Estimates, from a fitted model

Columns: ML-estimated thermal conductivity [W/(cm K)]; ML-estimated bulk modulus [gigapascals]; ML-estimated volume per atom [Å^3]; ML-estimated modulus of rigidity [gigapascals]; ML-estimated maximum zone-centre phonon frequency [cm⁻¹]
Ca1.008Mg0.984Al0.001Fe0.004Co0.003C2O6: 0.056 98 10.6 47.3 1500
In1.8Cu0.2Se2.85: 0.017 34.8 27 15.8 240
KLaMo2O8: 0.026 65 14.9 27.6 910
Cu0.55Ag0.4Sc0.25Mn0.75Te2: 0.0080 45.0 26 16.3 230
Hg0.69Mn0.31Te: 0.0069 35.7 32 14.3 190
Mg2ScSbO6: 0.067 166 10.9 93 730
BaFSnBiS3: 0.0065 32.4 25 19.5 370
Li0.6Na0.4GaTe2: 0.015 26.7 29 9.7 310
AgRh(CrO4)2: 0.022 76 12.7 28.0 910
ZnSiAsP: 0.12 86 20 50.0 470
NiO2 (Fddd): 0.56 84 9.8 58 670
Cu3SiS4 (Pmn2_1): 0.024 96 17.5 32.7 510
RbBr0.06I0.94: 0.016 11.6 49 5.1 83
CaTiSb: 0.032 55 25 32.5 260
Sr3Zr2Te7 (P4_2/mnm): 0.0065 40.3 33 20.6 210
Rb4PbCl6: 0.0047 14.1 34 7.1 190